Estimates for ideal, clean interfaces

We ran ML-r2SCAN+rVV10 on the Ca3SnO (110) (Pm-3m)/GeO2 (110) (P42/mnm) interface and found that its work of separation is 1.34 J/m². We ran ML-r2SCAN+rVV10 on the CrB4 (101) (Pnnm)/Ni3Ge (100) (Pm-3m) interface and found that its work of separation is 4.75 J/m².